Predictions of a model fitted to DFT for materials that may not exist (not first-principles results):

[ML-r2SCAN+rVV10] (20-1)-oriented GaCl3 surface (C2/m, monoclinic): IP = 8.32 eV